Machine-learning estimates, not calculations

| crystal | method | interfacial work of separation [J m⁻²] |
|---|---|---|
| tetragonal Ti₅Te₄(100) with a hexagonal Mg(101̄1) overlayer | estimated r2SCAN+rVV10 | 0.58 |